Calculated results with some random noise added

approximate HSE06 gives substitutional Be on the Ga site adjacent to substitutional Mn on the Ga site (BeGa–MnGa) in wurtzite gallium mononitride (P6₃mc, no. 186) a (0/-1) level's depth below the conduction band minimum of 1.95 eV.
approximate HSE06 gives substitutional Mg on the Hf site adjacent to substitutional Sn on the Hf site (MgHf–SnHf) in monoclinic hafnium dioxide (remark: the host may rearrange around Mg_Hf–Sn_Hf(+1); a lower state of Mg_Hf–Sn_Hf(+1) may be missing) a donor ionization energy (+1/0) of 5.25 eV.
approximate HSE06 predicts that substitutional Ga on the Si site adjacent to substitutional Sc on the Si site (GaSi–ScSi) in 4H-carborundum has a (-1/-2) level's depth below the conduction band minimum of 1.79 eV.
approximate HSE06 gives an O antisite on the N site adjacent to the Si vacancy (ON–VSi) in disilicon dinitride oxide (Si₂N₂O) (Cmc2₁, no. 36) (remark: O_N–v_Si can rearrange into a lower defect) a donor ionization energy (+1/0) of 5.52 eV.